Machine-learning estimates for possibly hypothetical materials:

cubic TbHg(110) covered by cubic Ni3Ge(100) was studied in ML-r2SCAN+rVV10 (remark: this method failed a lab check), where its separation work equals 3.68 J m⁻².